Au8Cu3Zn4MgK6 (P63/mmc) by ML-r²SCAN => interband ε2 (1.5 eV) 15.0
AlTa2Cr (P63/mmc) by ML-r²SCAN => interband ε2 (1 eV) 38.5